{"formula": "Mg3Pd2RuIn3", "sg": "P-62m, No. 189", "xc": "ML-r²SCAN", "cohesive energy [eV/atom]": 3.37}
{"formula": "Pnma LaCrO3(100) on F-43m ZnSe(110)", "xc": "ML-r2SCAN+rVV10 with HSE06 band edges", "conduction band offset of LaCrO3 with respect to ZnSe [eV]": 0.68}
{"formula": "melt-quenched amorphous SiAsTe (atomic ratio Si:As:Te = 26:36:38)", "xc": "ML-r2SCAN+rVV10", "remark": "a learned potential made the glass", "mean coordination number ⟨r⟩": 2.9}
{"formula": "Li5AlF8", "sg": "C2/m", "xc": "ML-HSE06", "refractive index n": 1.364}